Neural-network predictions for known or invented materials (not simulated directly):

BaZrO3/LaIn0.25Lu0.75O3 on SrZr0.5Hf0.5O3(001) | an ML model of a dielectric-dependent hybrid+SOC (remark: this method failed a lab check) | hole barrier from the first layer into the second -0.74 eV
SrMn2Sb2O8 (P21/c) | ML-r2SCAN+U | estimated band gap 1.45 eV
3C-SiC (100)/NbCrN interface | ML-r2SCAN | interface energy 0.48 J/m²
non-crystalline Ge53Si3Te29Se15 (at.%) | ML-r2SCAN+rVV10 (remark: a learned potential made the glass) | density 5.18 g/cm³